Formula & Space group & Theory & Young's modulus [GPa] \\
\hline
Rb3Sc9In10Mo6O48 & P1 & ML-DFT (r2SCAN) & 98 \\